Estimates, from a fitted model

Each compound, then its ML-estimated high-frequency dielectric constant
CsI0.75Br0.25 is 2.99
SrNdMnAs3O5 is 5.2
GaIn4K3Te9 is 6.9
Zr0.582P0.388Se2 is 8.1
Li1.3Ag0.7Se is 5.6
Hf0.9Y0.1O1.9 is 4.39
In0.183Ga0.427Cu0.635Ge0.38S2 (I-42d, #122) is 6.4
Cs9Na3As7Al3 is 6.1
Ho3GaAg4Te8 is 9.7
Ge0.48Sn0.52S is 11.4
ZrI4 (zirconium tetraiodide) (P4_2/m, #84) is 4.99
Al2CrSe4 is 6.0
Mn2W3O8 is 5.5
Na0.02Li1.98O is 2.68
GeO (germanium monoxide) is 6.1
GaAg0.7H0.3I4O12 is 4.13